Machine-learning estimates, not calculations

At the ML-estimated r2SCAN+rVV10 level, a film of R-3m GeSb2Te4(0001) on R-3m B(10-11) shows a work of separation of 1.73 J/m2.

According to ML-estimated r2SCAN+rVV10, a film of Pm-3m TbMg(110) on Im-3m Nb(110) has a work of separation of 2.68 J/m2.

At the ML-estimated r2SCAN+rVV10 level, a film of C2/m TaSb2(20-1) on Pnma PdGe(011) shows a work of separation of 1.54 J/m2.

According to ML-estimated r2SCAN+rVV10, a film of Im-3m Nb(110) on Fm-3m Ag(111) has a work of separation of 2.9 J/m2.

At the ML-estimated r2SCAN+rVV10 level, I4/mmm In(110) on Pnma SrZnO2(001) (remark: this method failed a lab check: work of separation) shows a work of separation of 1.04 J/m2.

According to ML-estimated r2SCAN+rVV10, a film of P4/mmm TiAl(101) on P63/mmc MoSe2(0001) (remark: this method failed a lab check: work of separation) has a work of separation of 0.98 J/m2.

According to ML-estimated r2SCAN+rVV10, a film of I4/mmm HfH2(112) on P6422 TaSi2(10-10) has a work of separation of 3.7 J/m2.

At the ML-estimated r2SCAN+rVV10 level, a film of Fm-3m HoTe(100) on I4/mcm TiSb2(101) shows a work of separation of 1.2 J/m2.

According to ML-estimated r2SCAN+rVV10, a film of Pm-3m ScAl3(111) on I41md NbAs(001) has a work of separation of 3.65 J/m2.

According to ML-estimated r2SCAN+rVV10, a film of Fm-3m La(111) on F-43m GaP(111)B (remark: this method failed a lab check: work of separation) has a work of separation of 2.73 J/m2.

According to ML-estimated r2SCAN+rVV10, Pm-3m NdCd(100) on P6/mmm LaGa2(10-12) has a work of separation of 2.28 J/m2.

According to ML-estimated r2SCAN+rVV10, a film of Fm-3m Pd(111) on P6/mmm YSi2(10-11) has a work of separation of 3.7 J/m2.

According to ML-estimated r2SCAN+rVV10, a film of F-43m BeTe(100) on Fm-3m SrO(100) has a work of separation of 1.17 J/m2.

According to ML-estimated r2SCAN+rVV10, a film of Pm-3m BaNbO3(100) on Im-3m Mo(100) has a work of separation of 2.92 J/m2.

According to ML-estimated r2SCAN+rVV10, P6/mmm HfB2(10-11) on P63/mmc AlTi4N3(0001) has a work of separation of 4.43 J/m2.

According to ML-estimated r2SCAN+rVV10, a film of R-3m Bi(01-15) on P6/mmm YSi2(11-20) has a work of separation of 0.68 J/m2.

According to ML-estimated r2SCAN+rVV10, a film of Fd-3m ZrMo2(110) on P63/mmc V2AlC(0001) has a work of separation of 4.54 J/m2.

According to ML-estimated r2SCAN+rVV10, a film of P63/mmc Cd(0001) on Pm-3m ErMg(100) has a work of separation of 1.93 J/m2.

At the ML-estimated r2SCAN+rVV10 level, a film of Pnma SrRuO3(010) on P42/ncm AuI(001) (remark: this method failed a lab check: work of separation) shows a work of separation of 0.62 J/m2.

At the ML-estimated r2SCAN+rVV10 level, a film of Pnma PtGe(011) on Pmmn Cu3Sn(001) shows a work of separation of 1.69 J/m2.

At the ML-estimated r2SCAN+rVV10 level, a film of R-3m LaCuO2(01-12) on Pnma TcP3(100) shows a work of separation of 0.89 J/m2.

At the ML-estimated r2SCAN+rVV10 level, Pm-3m RuAl(110) on P42/nmc ZrO2(100) (remark: this method failed a lab check: work of separation) shows a work of separation of 1.6 J/m2.

At the ML-estimated r2SCAN+rVV10 level, a film of P63/mmc Ti2AlC(0001) on I4/mmm Pr2O2Te(103) (remark: this method failed a lab check: work of separation) shows a work of separation of 2.15 J/m2.

At the ML-estimated r2SCAN+rVV10 level, a film of R-3m MoB2(10-11) on Pnma Mg2SiO4(100) (remark: this method failed a lab check: work of separation) shows a work of separation of 1.53 J/m2.

At the ML-estimated r2SCAN+rVV10 level, a film of I4/mcm Ni2B(211) on Fm-3m SrO(100) (remark: this method failed a lab check: work of separation) shows a work of separation of 1.06 J/m2.

According to ML-estimated r2SCAN+rVV10, a film of Fd-3m ZnGa2O4(110) on F-43m TiCoSb(110) has a work of separation of 2.26 J/m2.

At the ML-estimated r2SCAN+rVV10 level, Li(110) bonded to Ca-terminated CaSnO3(010) (remark: this method failed a lab check: a work of adhesion's change between two substrates) shows a work of separation of 1.13 J/m2.

At the ML-estimated r2SCAN+rVV10 level, a film of P63/m Ti3Se4(10-10) on P63/mmc V2GaC(0001) shows a work of separation of 2.66 J/m2.

At the ML-estimated r2SCAN+rVV10 level, P63/mmc PtSb(10-10) on P63/mmc Os(10-11) shows a work of separation of 2.86 J/m2.

According to ML-estimated r2SCAN+rVV10, Ni(111) bonded to N-terminated tungsten carbide-type TaN(10−12) (remark: this method has passed no lab check, and failed one on pairs that react) has a work of separation of 2.88 J/m2.

At the ML-estimated r2SCAN+rVV10 level, RuAl(110) bonded to KTaO3(110) (remark: this method failed a lab check: a work of adhesion's change between two substrates) shows a work of separation of 0.98 J/m2.

According to ML-estimated r2SCAN+rVV10, a film of Fd-3m YNi2(110) on Pm-3m SmRh(110) has a work of separation of 3.15 J/m2.